Estimated by a model fitted to DFT

sapphire (Al2O3), In at a site normally held by Al adjacent to Te substituting for O | ML-estimated HSE06 (remark: shallow levels aren't counted) | ε(+1/0) above the valence band maximum: 2.17 eV
bulk 2H-MoS2, N_S-Sn_Mo pair | surrogate HSE06 (remark: shallow levels aren't counted) | transition level above valence band (0/-1): 0.01 eV
diamond-cubic Ge [Fd-3m], extra H atom between lattice sites next to C at an interstitial site | estimated HSE06 | binding energy (positive if they attract) (Fermi level at the valence band's top): 1.74 eV
4H-SiC, chlorine in place of one carbon atom paired with nitrogen replacing a carbon atom | estimated HSE06 | binding energy (positive if they attract) (Cl_C(0) + N_C(+1) → Cl_C–N_C(+1)): 0.28 eV
ZB GaAs, As-on-Ga substitution and substitutional Ti on the Ga site on neighbouring sites | surrogate HSE06 | E_B (neutral): 0.21 eV
β-Ga2O3, substitutional Ca on the Ga sublattice next to Na replacing a Ga atom | ML-predicted HSE06 | reaction energy gain for Ca_Ga(-1) + Na_Ga(0) → Ca_Ga–Na_Ga(-1): 0.64 eV
bulk 2H-WS2, one N atom in an interstitial position paired with an interstitial K atom at nearest-neighbour distance | estimated HSE06 (remark: shallow levels aren't counted) | E(+2/+1) − E_VBM: 0.07 eV
Cu2O [Pn-3m], interstitially diffusing Ag, q = +1, cuprite | ML-predicted HSE06 | migration enthalpy: 0.41 eV
wurtzite AlN [P63mc], single Se atom replacing N and the N vacancy side by side | ML-HSE06 | binding energy (positive if they attract) (Se_N(+1) + v_N(+2) → Se_N–v_N(+3)): -0.6 eV
HfZrO4 [Pc], Y substituting for Zr paired with a K interstitial, an ordered alloy | surrogate HSE06 | binding energy (positive if they attract) (Fermi level at mid-gap): 0.24 eV
zinc-blende InP, substitutional zirconium on the indium sublattice beside a silver atom occupying an indium site | ML-predicted HSE06 (remark: shallow levels aren't counted) | 0/-1 level, VBM-referenced: 0.29 eV
ZnTe, Be_Zn-V_Zn pair, q = -2, zinc-blende | estimated r2SCAN | migration enthalpy: 1.52 eV
baddeleyite (ZrO2), Hf-on-Zr substitution as a nearest neighbour of the Ba_Zr substitutional defect | estimated HSE06 | energy released by the reaction Ba_Zr(0) + Hf_Zr(0) → Ba_Zr–Hf_Zr(0): 0.04 eV
monoclinic HfO2 [P21/c], B substituting for Hf immediately neighbouring La on the Hf sublattice | estimated HSE06 (remark: shallow levels aren't counted) | 0/-1 level relative to the VBM: 1.45 eV
In2O3 [Ia-3], interstitial Pt diffusion, bixbyite, charge 0 | ML-r2SCAN | migration barrier: 1.45 eV
bixbyite Y2O3, substitutional As on the Y site immediately neighbouring one F atom in place of a host O atom | estimated HSE06 | binding energy (attraction positive) for As_Y(+2) + F_O(+1) → As_Y–F_O(+3): 0.12 eV
rutile GeO2, As at a site normally held by Ge next to Mo substituting for Ge | ML-estimated HSE06 (remark: shallow levels aren't counted) | +3/+2 thermodynamic level (from VBM): 1.86 eV
alpha-quartz SiO2 [P3221], C on O's site next to interstitial O | ML-predicted HSE06 | pair binding energy (C_O(0) + O_i(0) → C_O–O_i(0)): 4.55 eV
wurtzite GaN, Be at a Ga site paired with a N atom at an interstitial site | surrogate HSE06 (remark: shallow levels aren't counted) | +1/0 level relative to the VBM: 1.03 eV
zinc-blende GaP, Ga vacancy adjacent to interstitial Cu | estimated HSE06 | energy gain upon v_Ga(-3) + Cu_i(+1) → v_Ga–Cu_i(-2): 2.41 eV
BAs, diffusing Cr interstitials in charge state +2, zinc-blende | estimated r2SCAN | diffusion barrier: 2.09 eV
HfSiO4 [I41/amd], Cd atom occupying a Hf site paired with a Co_i interstitial | ML-estimated HSE06 (remark: shallow levels aren't counted) | ε(+2/+1) referenced to the valence band edge: 0.41 eV
CuAu-I ordered InGaAs2, substitutional La on the In site next to one Zn atom in place of a host In atom, an ordered alloy | estimated HSE06 | binding energy for all-neutral constituents: 0.06 eV
hexagonal La2O3 [P-3m1], Ni_i defect paired with substitutional Hf on the La site at nearest-neighbour distance | estimated HSE06 | charge-conserving binding energy for Hf_La(+1) + Ni_i(+1) → Hf_La–Ni_i(+2): 0.32 eV
β-Si3N4, nearest-neighbour configuration of the Li interstitial and an interstitial Na atom | surrogate HSE06 | binding energy for all-neutral constituents: 2.52 eV
rutile TiO2, C on the O site next to a N atom at an interstitial site | ML-predicted HSE06 (remark: shallow levels aren't counted) | position of the -1/-3 level above the VBM: 3.14 eV